# Estimates from a network trained on simulations for known or invented materials (not first-principles results)

ML-r²SCAN run on In3N4Zr6 (P63/mmc) finished: r2SCAN plasma frequency = 2.94 eV